Estimates for ideal, clean interfaces

estimated r2SCAN+rVV10 run on orthorhombic thorium disulfide (011) with a hexagonal lanthanum(0001) overlayer (remark: this method failed a lab check: work of separation) finished: separation work = 1.66 J m-2
estimated r2SCAN+rVV10 run on I4/mcm CoSn2(101) on P63/mmc Zn(10-10) finished: separation work = 1.3 J m-2